Estimated by a model fitted to DFT

3C-silicon carbide, Ta interstitial migration, neutral charge state / surrogate HSE06 / migration barrier 1.56 eV